Predictions of a model fitted to DFT for materials that may not exist:

Compound  Space group  Case  Functional  Remark  Result
CeYCo4Ge4  P4/mmm  neutral Y vacancy, Y-rich  ML-DFT-r2SCAN  -  energy of formation 4.21 eV
CuPN₂(110) covered by ZrSi(111)  -  -  ML-r²SCAN+rVV10 with HSE06 band edges  this method failed a lab check  Schottky barrier height for electrons 1.93 eV
monoclinic MgV₂O₆ (magnesium metavanadate)  C2/m  substitutional molybdenum impurity at the vanadium site  ML-r²SCAN with HSE06 band edges  further charges may be stable  (+/0) level relative to the valence band maximum 3.23 eV
monoclinic SrB₂S₄  P2₁/c  -  ML-DFT-r2SCAN  -  average lattice thermal conductivity κL at 300 K without isotope scattering (Boltzmann transport equation, r2SCAN) 2.20 W/mK
orthorhombic Ca₂La₇Sb₄Rh₆  Pnnm  -  ML-DFT-r2SCAN  -  resistivity ρ at 300 K 146 μΩ cm
non-crystalline Si₀.₆₈H₀.₃₂ (density 2.230 g/cm³)  -  -  ML-r²SCAN+rVV10  a learned potential made the glass  energy of formation ΔEf 0.24 eV atom⁻¹
tetragonal Ga₄Cr₂Ba₂Ge₅  I4/mmm  -  ML-DFT-r2SCAN  -  resistivity ρ at 300 K 73 μΩ cm
amorphous Ge52Si40Ca8 oxynitride with 10% N  -  -  ML-r²SCAN with HSE06's shift  a learned potential made the glass; this method failed a lab check  estimated Tauc gap 4.72 eV
monoclinic InSb₂S₄I  C2/m  -  ML-r²SCAN+rVV10  -  shear modulus 18.5 GPa
orthorhombic Sc₂MnSe₂S₂  Imma  selenium antisite on the manganese site, in the growth regime where the defect forms most readily  ML-r²SCAN+rVV10 with HSE06 band edges  further charges may be stable  formation energy with the Fermi level at midgap 1.63 eV
LiNi2TiSi2O8  Pc  (010) surface, from the bulk band edges  ML-r²SCAN+U  -  valence band maximum below the vacuum level 4.87 eV
Fe-microcline (FeKSi₃O₈)  -  native silicon interstitial, in the growth regime where the defect forms most readily  ML-r²SCAN with HSE06 band edges  further charges may be stable  formation energy with the Fermi level at midgap 4.38 eV